Surrogate-model predictions

rhombohedral Bi₄Se₃(0001)/trigonal ZrS₂(0001) interface | ML-r²SCAN+rVV10 (remark: this method failed a lab check: work of separation) | work of separation per unit area 0.4 J m⁻²